## Zr3Ti3Ga2Si (P-62m)
ML-r²SCAN results
E_form: -0.61 eV atom⁻¹